Estimated by a model fitted to DFT

With ML-r2SCAN, we obtain for Se_i diffusion in ordered zinc-blende In0.5Ga0.5As (2+ charge state) a migration barrier of 0.91 eV.

Calculations on As_i diffusion in bulk 2H-WSe2 (3+ charge state) with ML-estimated r2SCAN yield a migration barrier of 1.41 eV.

With ML-HSE06, we obtain for migration of the Te_O–Va_O pair in monoclinic HfO2 (2+ charge state) a migration barrier of 2.94 eV.

Calculations on migration of the Li_W–Va_W pair in W with ML-r2SCAN yield a migration barrier of 1.75 eV.